Calculated results with some random noise added

1. monoclinic HfO<sub>2</sub>, Al<sub>Hf</sub>-S<sub>O</sub> complex: approximate HSE06 (remark: a level of Al_Hf–S_O may be missing) E<sub>bind</sub> for (Al<sub>Hf</sub>-S<sub>O</sub>)<sup>+3</sup> from Al<sub>Hf</sub><sup>-1</sup> + S<sub>O</sub><sup>+4</sup> (positive means attraction) 3.68 eV